- HfFeP in Pnma: ML-r²SCAN bulk resistivity at room temperature 93 μΩ cm
- Y₃Zn₃BP₂ in P6̄2m: ML-GGA-PBEsol bulk resistivity at room temperature 53 μΩ cm
- Sr₂Ta₂VGaRh₁₈ in P3̄: ML-r²SCAN bulk resistivity at room temperature 36.1 μΩ cm
- SiNi₁₀Ag₂Bi in P4/mmm: ML-r²SCAN bulk resistivity at room temperature 18.8 μΩ cm
- LaFe₄Al₈ in I4/mmm: ML-GGA-PBEsol bulk resistivity at room temperature 34.4 μΩ cm
- LaPdSn in P6̄2m: ML-PBEsol+SOC bulk resistivity at room temperature 49 μΩ cm
- Sc₄Al₄VB₃ in Cmcm: ML-r²SCAN bulk resistivity at room temperature 47 μΩ cm
- DyCrNiRu5 in Cm: ML-r²SCAN bulk resistivity at room temperature 62 μΩ cm
- FeBe₄H in F4̄3m: ML-r²SCAN bulk resistivity at room temperature 29.9 μΩ cm
- IrSi₄P₄ in P1: ML-r²SCAN bulk resistivity at room temperature 54 μΩ cm
- NdRhGe in Pnma: ML-r²SCAN bulk resistivity at room temperature 82 μΩ cm
- Sc₆Ta₃Nb₁₈CrGa₄ in R3̄m: ML-r²SCAN bulk resistivity at room temperature 136 μΩ cm
- Hf₂Cu in I4/mmm: ML-r²SCAN bulk resistivity at room temperature 27.3 μΩ cm
- ordered ScSe₀.₇₅S₀.₂₅ in Cmmm: ML-r²SCAN bulk resistivity at room temperature 58 μΩ cm
- ScPCa in Pnma: ML-r²SCAN bulk resistivity at room temperature 77 μΩ cm
- Zr₃TlN in Pm3̄m: ML-r²SCAN bulk resistivity at room temperature 67 μΩ cm